Calculated results with some random noise added

formula; symmetry; system; method; remark; result
alpha-quartz silicon(IV) oxide; P3_221; defect pair of Hf replacing Si and N replacing O; approximate DFT-HSE06; Hf_Si–N_O(+3) may not be converged; (+3/+2) level relative to the valence band maximum 0.08 eV
4H-carborundum; P6_3mc; defect pair of Ge replacing Si and S replacing C; approximate DFT-HSE06; -; binding energy of the complex for neutral pair from neutral constituents (positive = bound) 0.06 eV
sapphire (aluminum(III) oxide); -; defect pair of C replacing Al and Ca replacing Al; approximate DFT-HSE06; the host may rearrange around C_Al–Ca_Al(+2); (+3/+2) level's depth below the conduction band minimum 8.18 eV
baddeleyite-type hafnium(IV) oxide; -; defect pair of F replacing O and an interstitial N atom; approximate DFT-HSE06; "F_O–N_i(-2) can rearrange into a lower defect; F_O–N_i can rearrange into a lower defect; at or just beyond a band edge in HSE06"; (-2/-4) level relative to the valence band maximum 6.21 eV
zinc-blende GaAs; F-43m; S on As's site next to a vacancy of Ga; approximate DFT-HSE06; -; (0/-1) level relative to the valence band maximum 0.33 eV
β-gallium sesquioxide; -; defect pair of Fe replacing Ga and S replacing O; approximate DFT-HSE06; "Fe_Ga–S_O(+6) may not be converged; the host may rearrange around Fe_Ga–S_O(+6); S_O(+4) may not be converged; the host may rearrange around S_O(+4)"; binding energy of the complex for Fermi level at the host's own trapped hole's level (positive = bound) 0.07 eV
rutile TiO2; P42/mnm; Mg on Ti's site next to Mg on Ti's site; approximate DFT-HSE06; "sensitive to the host's soft mode; the host may rearrange around Mg_Ti–Mg_Ti(0)"; binding energy of the complex for Mg_{Ti}^0 + Mg_{Ti}^0 -> (Mg_{Ti}-Mg_{Ti})^0 (positive = bound) 1.28 eV
tetragonal zirconium(IV) silicate (ZrSiO4); I4_1/amd; C_{i} diffusion, zircon-type, charge state +4; approximate DFT-r2SCAN; -; barrier to migration in the [0 0 1] direction 2.4 eV
zinc-blende CdTe; F-43m; P on Te's site next to P on Te's site; approximate DFT-HSE06; "a lower state of P_Te–P_Te(+1) may be missing; the host may rearrange around P_Te(+1)"; binding energy of the complex for P_{Te}^-1 + P_{Te}^+1 + h⁺ -> (P_{Te}-P_{Te})^+1 (positive = bound) 1.09 eV
HfZrO4; Pc; La on Hf's site next to Ta on Hf's site, an ordered alloy; approximate DFT-HSE06; -; binding energy of the complex for La_{Hf}^-1 + Ta_{Hf}^-1 -> (La_{Hf}-Ta_{Hf})^-2 (positive = bound) -0.13 eV
alpha-quartz germanium(IV) oxide; P3_121; oxygen divacancy; approximate DFT-HSE06; v_O–v_O(+2) may not be converged; binding energy of the complex for V_{O}^0 + V_{O}^+2 -> (V_{O}-V_{O})^+2 (positive = bound) 0.76 eV
C; Fd-3m; Be on C's site next to P on C's site; approximate DFT-HSE06; -; binding energy of the complex for Be_{C}^-2 + P_{C}^+1 -> (Be_{C}-P_{C})^-1 (positive = bound) 2.29 eV
bixbyite yttrium sesquioxide; -; defect pair of Al replacing Y and Si replacing Y; approximate DFT-HSE06; -; binding energy of the complex for Al_{Y}^0 + Si_{Y}^-1 -> (Al_{Y}-Si_{Y})^-1 (positive = bound) 0.3 eV
cubic aluminium arsenide (AlAs); F-43m; O_{i} diffusion, zinc-blende, charge state -2; approximate DFT-r2SCAN; -; energy barrier for three-dimensional migration 2 eV
wurtzite gallium mononitride; -; defect pair of F replacing N and Mn replacing Ga; approximate DFT-HSE06; -; binding energy of the complex for neutral pair from neutral constituents (positive = bound) 1.54 eV
CaF2; Fm-3m; S migration by the interstitial mechanism, fluorite-type, charge -2; approximate DFT-r2SCAN; "r2SCAN's barrier changed by -0.87 eV from the smaller supercell to the larger, so it may not be converged in the cell's size; In r2SCAN a form with the displaced host atom further from the guest, or the host further rearranged, lies up to 0.8 eV below the lowest compact form; The lowest form's or the saddle's largest moves, in the smaller cell and then in HSE06, add up to over 0.8 Å, so HSE06's value is less sure"; 2D migration barrier in the (1 1 1) plane 0.09 eV
zinc-blende GaP; F-43m; Ga vacancy; approximate DFT-HSE06; v_Ga can rearrange into a lower defect; (-2/-3) level relative to the valence band maximum 1.08 eV
hexagonal zinc monoxide (ZnO); P6_3mc; Ru_{i} diffusion, wurtzite, charge state +2; approximate DFT-r2SCAN; "At the highest saddle the closed shell isn't the lowest electronic state; If the spin changes on the way, to 4 unpaired electrons, the barrier in r2SCAN in the smaller cell could be as low as 1.13 eV; If the spin changes on the way, to 2 unpaired electrons, the barrier in r2SCAN could be as low as 1.01 eV; If the spin changes on the way, to 2 unpaired electrons, the barrier in HSE06 could be as low as 1.35 eV"; 2D migration barrier in the (0 0 1) plane 1.92 eV
zinc-blende SiGe; -; defect pair of P replacing Si and a Ge vacancy, chemically ordered alloy; approximate DFT-HSE06; "P_Si–v_Ge(-1) can rearrange into a lower defect; P_Si–v_Ge(-2) can rearrange into a lower defect"; (-1/-2) level relative to the valence band maximum 1.17 eV
cubic aluminium (Al); Fm-3m; vacancy-assisted diffusion of substitutional Zr on Al sites, fcc; approximate DFT-r2SCAN; -; energy barrier for three-dimensional migration 0.76 eV
α-germanium; -; defect pair of substitutional S and substitutional Si; approximate DFT-HSE06; -; binding energy of the complex for neutral pair from neutral constituents (positive = bound) -0.08 eV
tetragonal hafnium(IV) silicate (HfSiO4); I4_1/amd; Hf vacancy; approximate DFT-HSE06; v_Hf(-4) may not be converged; (-2/-4) level relative to the valence band maximum 2.34 eV
monoclinic ZrO2; P21/c; Cl on O's site next to Nb on Zr's site; approximate DFT-HSE06; -; binding energy of the complex for Cl_{O}^-1 + Nb_{Zr}^-1 -> (Cl_{O}-Nb_{Zr})^-2 (positive = bound) 0.65 eV
wurtzite BeO; P63mc; vacancy of O next to a vacancy of O; approximate DFT-HSE06; -; (+1/0) level relative to the valence band maximum 4.7 eV